compound & functional & remark & ideal work of separation (W_sep) [J m⁻²] \\
\hline
rhombohedral CaGa2As2(10-14)/trigonal CaMg2Bi2(10-11) junction & ML-r2SCAN+rVV10 & this method failed a lab check & 0.8 \\
hexagonal TaSi2(10-11)/orthorhombic AuSn4(001) junction & ML-r2SCAN+rVV10 & this method failed a lab check & 1.8 \\
tetragonal ZnF2(110)/hexagonal Ti2AlC(0001) junction & ML-r2SCAN+rVV10 & this method failed a lab check & 3.2 \\
hexagonal LaBr3(10-11)/tetragonal Ba2ZnN2(001) junction & ML-r2SCAN+rVV10 & this method failed a lab check & 0.4 \\
hexagonal LiPd(10-10)/orthorhombic GeAsSe(001) junction & ML-r2SCAN+rVV10 & this method failed a lab check & 1.3 \\
rhombohedral NaBiO3(0001)/cubic RhSi(100) junction & ML-r2SCAN+rVV10 & this method failed a lab check & 2.1 \\
scheelite CaWO4(001)/rhombohedral RbYS2(10-14) junction & ML-r2SCAN+rVV10 & this method failed a lab check & 0.6 \\
tetragonal SnO(001)/delafossite CuCrO2(1-102) junction & ML-r2SCAN+rVV10 & this method failed a lab check & 0.7 \\
Fm-3m Ir2P(110) on P6/mmm HfB2(10-11), fit 2 & ML-r2SCAN+rVV10 & this method failed a lab check & 4.0 \\
Pnma Sb2Se3(100) on Pnma CaSnO3(100), fit 2 & ML-r2SCAN+rVV10 & this method failed a lab check & 0.5 \\
Fm-3m TiC(100) on I41/a CaMoO4(001) & ML-r2SCAN+rVV10 & this method failed a lab check & 0.8 \\
cubic Laves phase ScNi2(100)/fcc Cu(100) junction & ML-r2SCAN+rVV10 & this method failed a lab check & 3.5 \\
tetragonal Ni2B(101)/orthorhombic HfSi(001) junction & ML-r2SCAN+rVV10 & this method failed a lab check & 4.1 \\
orthorhombic K2PtS2(001)/bcc Mo(110) junction & ML-r2SCAN+rVV10 & this method failed a lab check & 0.5 \\
P42/mnm RuO2(100) on Fm-3m RbF(100) & ML-r2SCAN+rVV10 & this method failed a lab check & 0.3 \\
orthorhombic Cu2SnTe3(121)/L21 Co2FeAl(111) junction & ML-r2SCAN+rVV10 & this method failed a lab check & 2.7 \\